Machine-learning estimates, not calculations

Q: What does ML-estimated HSE06 give for a nearest-neighbor pair of an extra, interstitial nitrogen atom and a missing hafnium atom in monoclinic HfO2 (remark: shallow levels aren't counted)?
A: The -1/-2 level relative to the VBM is 2.12 eV.